Machine-learning estimates, not calculations

Task: estimate the estimated r²SCAN+rVV10 result for Pm-3m ZrRh3(110) on Pm-3m HoTl(110).
Answer: work per unit area to separate the interface into two free surfaces 4.19 J/m^2

Q: What does estimated r²SCAN+rVV10 give for P63mc MoN(10-11) on Fd-3m SrPd2(110)?
A: The work per unit area to separate the interface into two free surfaces is 2.75 J/m^2.

Task: estimate the estimated r²SCAN+rVV10 result for P4/nmm LaOCl(001) on C2/m BiSe2(100).
Answer: work per unit area to separate the interface into two free surfaces 0.27 J/m^2

Q: What does estimated r²SCAN+rVV10 give for I-42d SiO2(110) on R-3m BaSiF6(10-10)?
A: The work per unit area to separate the interface into two free surfaces is 1.29 J/m^2.

Task: estimate the estimated r²SCAN+rVV10 result for GaSb(111)B on top of CaCd2As2(0001).
Answer: work per unit area to separate the interface into two free surfaces 0.9 J/m^2

Task: estimate the estimated r²SCAN+rVV10 result for Cmcm ScSi(010) on C2/m Zn2V2O7(111) (remark: this method failed a lab check: work of separation).
Answer: work per unit area to separate the interface into two free surfaces 2.01 J/m^2

Task: estimate the estimated r²SCAN+rVV10 result for Pm-3m HoHg(100) on R-3m Sr2NI(11-20) (remark: this method failed a lab check: work of separation).
Answer: work per unit area to separate the interface into two free surfaces 1.34 J/m^2

Task: estimate the estimated r²SCAN+rVV10 result for Fm-3m CaF2(111) on P63/mmc GaSe(0001).
Answer: work per unit area to separate the interface into two free surfaces 0.32 J/m^2

Task: estimate the estimated r²SCAN+rVV10 result for TiSi2(010) (Cmcm) on top of HfSe3(001) (remark: this method failed a lab check: work of separation).
Answer: work per unit area to separate the interface into two free surfaces 1.79 J/m^2

Task: estimate the estimated r²SCAN+rVV10 result for VN(100) on top of CuAl(10-1).
Answer: work per unit area to separate the interface into two free surfaces 1.35 J/m^2

Task: estimate the estimated r²SCAN+rVV10 result for ThP(100) on top of Hf3AlN(021).
Answer: work per unit area to separate the interface into two free surfaces 2.35 J/m^2

Q: What does estimated r²SCAN+rVV10 give for PdCoO2(0001) on top of AuSn(0001)?
A: The work per unit area to separate the interface into two free surfaces is 3.36 J/m^2.

Q: What does estimated r²SCAN+rVV10 give for Ti4O5(100) on top of TaS2(0001)?
A: The work per unit area to separate the interface into two free surfaces is 1.95 J/m^2.

Q: What does estimated r²SCAN+rVV10 give for WN(0001) on top of Ni3P(110)?
A: The work per unit area to separate the interface into two free surfaces is 4.34 J/m^2.

Task: estimate the estimated r²SCAN+rVV10 result for ZrW2(100) on top of BeTe(100) (remark: this method failed a lab check: work of separation).
Answer: work per unit area to separate the interface into two free surfaces 3.04 J/m^2

Q: What does estimated r²SCAN+rVV10 give for LaRh2(111) on top of RbF(100) (remark: this method failed a lab check: work of separation)?
A: The work per unit area to separate the interface into two free surfaces is 0.65 J/m^2.

Task: estimate the estimated r²SCAN+rVV10 result for NbO(100) on top of Fe3O4(111).
Answer: work per unit area to separate the interface into two free surfaces 2.77 J/m^2

Task: estimate the estimated r²SCAN+rVV10 result for CaH2(001) on top of FeAs2(001).
Answer: work per unit area to separate the interface into two free surfaces 1.36 J/m^2

Task: estimate the estimated r²SCAN+rVV10 result for BaSnO3(110) on top of NbFeSb(110).
Answer: work per unit area to separate the interface into two free surfaces 2.48 J/m^2

Task: estimate the estimated r²SCAN+rVV10 result for TiAlN2(001) [rock salt (100)] on top of LuIr2(110).
Answer: work per unit area to separate the interface into two free surfaces 3.34 J/m^2

Task: estimate the estimated r²SCAN+rVV10 result for Im-3m Ta(110) on R-3m MgAl2Se4(0001) (remark: this method failed a lab check: work of separation).
Answer: work per unit area to separate the interface into two free surfaces 0.88 J/m^2

Q: What does estimated r²SCAN+rVV10 give for NaCl(100) on top of NdN(100)?
A: The work per unit area to separate the interface into two free surfaces is 0.42 J/m^2.

Q: What does estimated r²SCAN+rVV10 give for Mo3Si(110) on top of MgAu(110)?
A: The work per unit area to separate the interface into two free surfaces is 2.85 J/m^2.

Q: What does estimated r²SCAN+rVV10 give for YN(100) on top of Ba2ZnSb2(010)?
A: The work per unit area to separate the interface into two free surfaces is 0.55 J/m^2.

Task: estimate the estimated r²SCAN+rVV10 result for NbGa3(001) on top of Mn2Au(001).
Answer: work per unit area to separate the interface into two free surfaces 2.95 J/m^2

Q: What does estimated r²SCAN+rVV10 give for the Al3Sc(111)/MgO(001) interface (remark: this method failed a lab check: a work of adhesion's change between two substrates)?
A: The reversible work per unit area to separate the interface into two free surfaces is 0.67 J/m^2.

Q: What does estimated r²SCAN+rVV10 give for V6C5(0001) on top of HoTe(100)?
A: The work per unit area to separate the interface into two free surfaces is 2.2 J/m^2.

Q: What does estimated r²SCAN+rVV10 give for AlP(110) on top of BiO2(100)?
A: The work per unit area to separate the interface into two free surfaces is 1.76 J/m^2.

Task: estimate the estimated r²SCAN+rVV10 result for Fm-3m Ir2P(110) on P-3m1 Ag2F(10-10).
Answer: work per unit area to separate the interface into two free surfaces 1.91 J/m^2

Q: What does estimated r²SCAN+rVV10 give for AuSn(0001) on top of ScNi2(111)?
A: The work per unit area to separate the interface into two free surfaces is 3.08 J/m^2.

Task: estimate the estimated r²SCAN+rVV10 result for the Ta(110)/Pd-terminated PdCoO2(0001) interface (remark: this method has passed no lab check, and failed one on pairs that react).
Answer: reversible work per unit area to separate the interface into two free surfaces 6.02 J/m^2

Task: estimate the estimated r²SCAN+rVV10 result for NiSi(001) on top of NaTlO2(10-14) (remark: this method failed a lab check: work of separation).
Answer: work per unit area to separate the interface into two free surfaces 2.51 J/m^2